Surrogate-model predictions

With ML-predicted HSE06, we obtain for the As–K complex (As(C)–K(i)) in C (Fd-3m) a pair binding energy (As(C)[0] + K(i)[1+] + 2 e⁻ ⇌ (As(C)-K(i))[1−], positive means attraction) of 1.61 eV. Calculations on the In–Co complex (In(C)–Co(i)) in 4H-SiC with ML-HSE06 yield a pair binding energy (In(C)[1+] + Co(i)[2+] ⇌ (In(C)-Co(i))[3+], positive means attraction) of 0.06 eV.